None of the values below was calculated or measured; each is a machine-learned estimate of what the named method would yield. Some random noise has been added.

For the dopant-decorated vacancy Zn4V in germanium, estimated HSE06 gives the total association energy (energy released when the vacancy and all dopants come together, all species neutral) as 3.6 eV.
System: Ge on the Si sublattice at the interface between Hf5Ga3 and Si(001) (remark: an idealized interface); functional: estimated r2SCAN; best-site segregation energy (interface minus semiconductor interior): -0.33 eV.
Checked the estimated HSE06 neutral-pair binding energy for substitutional Be on the Ge site in the first coordination shell of Li occupying one Ge site in Ge (Fd-3m) and got 0.98 eV.
Estimated HSE06 predicts the pair binding strength (energy by which the neutral pair lies below its separate neutral constituents) for a pair of adjacent defects in silicon comprising the Co interstitial and the H_Si substitutional defect to be 3.1 eV.
For the first-neighbour pair formed by interstitial Pt and the Zr_Ti substitutional defect in anatase TiO2, estimated HSE06 gives the pair dissociation energy (energy needed to split the neutral pair into isolated neutral defects) as 0.8 eV.
